La<sub>2</sub>Pd<sub>4</sub>GaSb<sub>3</sub> [#83] / ML-r2SCAN meta-GGA / elastic stiffness constant C<sub>33</sub>: 145 GPa
Sc<sub>2</sub>O<sub>2</sub>S [#194] / ML-r2SCAN meta-GGA / elastic stiffness constant C<sub>33</sub>: 267 GPa
Yb<sub>2</sub>PdPt<sub>3</sub>Ga<sub>4</sub> [#115] / ML-r2SCAN meta-GGA / elastic stiffness constant C<sub>33</sub>: 158 GPa
AgMn(AsO<sub>4</sub>)<sub>2</sub> [#2] / ML-r²SCAN+U / elastic stiffness constant C<sub>33</sub>: 93 GPa